ML-GGA-PBEsol predicts that orthorhombic Er2Pd2H (010) (space group Cmce, orthorhombic) has a work function Φ of 3.6 eV.